the interface of potassium tantalate with Pb$_{0.5}$Ba$_{0.5}$TiO$_3$ (substrate: KTaO$_3$(001)) was studied in an ML model of a dielectric-dependent hybrid with spin–orbit coupling (remark: this method failed a lab check), where its electron barrier from KTaO$_3$ into Ba$_{0.5}$Pb$_{0.5}$TiO$_3$ equals -0.25 eV.
FrNa$_7$Mg$_{32}$As$_{24}$ (#123) was studied in ML-HSE06 with spin-orbit coupling where it matters, averaged at 300 K, over all directions, where its ⟨m$_h$*⟩ (HSE06) equals 0.75 m₀.
La16InAg7O32 (P6/mmm) was studied in ML-r2SCAN, where its G equals 37.5 GPa.
Within ML-r²SCAN+rVV10 with HSE06 band edges, an iron(100) contact to 1L-arsenene (remark: this method failed a lab check) is found to have an n-type barrier height of 0.86 eV.
Within ML-r²SCAN+rVV10, non-crystalline Hf-Ge-Ca-O (cation ratio Hf:Ge:Ca = 67:30:3) (remark: a learned potential made the glass) is found to have a ΔE$_f$ of -3.11 eV/atom.
MnYVO$_6$ (#102) was studied in ML-HSE06, where its ε$_∞$ equals 6.81.
Within ML-r²SCAN+rVV10, HgAlAsTe (#29) is found to have a bulk modulus B of 56 GPa.
AlGa$_4$Ru (#216) was studied in ML-r2SCAN, where its bulk modulus B equals 108 GPa.
Within ML-r²SCAN+rVV10 with HSE06 band edges, the InGaO$_3$(11$\bar{2}$0)/magnesium ditelluride (110) interface is found to have a hole barrier from InGaO$_3$ into MgTe$_2$ of -2.74 eV.
BaMn$_4$Zn$_3$GaPd$_7$ (#160) was studied in ML-r2SCAN, where its bulk modulus B equals 96 GPa.
The Sr–La antisite pair in LaSrO$_4$ (#15) (charge: 0) was studied in ML-r2SCAN, where its close anti-site pair energy equals 0.54 eV.
amorphous SiO2/HfO2 with an oxide layer of 75% Cs and 25% Ho was studied in ML-r2SCAN (remark: a learned potential made the glass; this method failed a lab check; the HfO2 is largely crystalline), where its V$_t$ shift equals -1.754 V.